Predictions of a model fitted to DFT for possibly hypothetical materials.

| formula | space group | method | estimated band gap [eV] |
|---|---|---|---|
| triclinic TiTl2PBr4F5 | P1 | ML-r2SCAN+rVV10 | 2.21 |
| Mg2ZrO4 | Imma | ML-r²SCAN | 4.40 |